Output of a DFT surrogate:

Task: estimate the ML-r²SCAN result for Ca2PdGe3 in P6/mmm, no. 191.
Answer: ħω_p (intraband, unscreened) 3.41 eV

Q: What does ML-r²SCAN give for Mg5Rh6La in Immm, no. 71?
A: The ħω_p (intraband, unscreened) is 4.76 eV.